Pm-3m HfRu (110)/P4<sub>2</sub>/nmc zirconia (101) was studied in ML-r²SCAN+rVV10 (remark: this method failed a lab check), where its interface separation energy equals 2.32 J m-2.
C2/m Nb<sub>2</sub>Se (001)/Cmc2<sub>1</sub> Gd<sub>3</sub>GaO<sub>6</sub> (110) was studied in ML-r²SCAN+rVV10 (remark: this method failed a lab check), where its interface separation energy equals 0.97 J m-2.